# Surrogate-model predictions for materials that may not exist (not simulated directly)

crystal  functional  interface energy [J/m²]
ScIn3 on a BP (001) substrate  ML-DFT (r2SCAN)  0.78
MgPd on a Si (100) substrate, with P segregation  ML-DFT (r2SCAN)  0.56
LaRu2 on an AlP (110) substrate  ML-DFT (r2SCAN)  -0.95
NbRh3 on an InP (110) substrate  ML-DFT (r2SCAN)  0.30
NbCr2 on Si(110), with segregated Li  ML-DFT (r2SCAN)  0.35
PtGa2 on an InGaAs2 (110) substrate  ML-DFT (r2SCAN)  0.77
Sc2Pt on an AlGaN2 (000-1) substrate  ML-DFT (r2SCAN)  -0.61
YCu2 on Ge(111)  ML-DFT (r2SCAN)  -0.75
NiZn on ZnSe(001)  ML-DFT (r2SCAN)  0.98
VPt2 on an AlGaAs2 (001) substrate  ML-DFT (r2SCAN)  0.69
YSn3 on an AlN (0001) substrate  ML-DFT (r2SCAN)  1.13
CoSi on a c-BN (001) substrate  ML-DFT (r2SCAN)  4.41
Sn on a GaN (000-1) substrate  ML-DFT (r2SCAN)  1.20
Pt2Ga3 on a CdZnTe2 (110) substrate  ML-DFT (r2SCAN)  0.78
Lu5Si3 on a Si (111) substrate  ML-DFT (r2SCAN)  0.76
SrGe on a ZnTe (001) substrate  ML-DFT (r2SCAN)  -0.96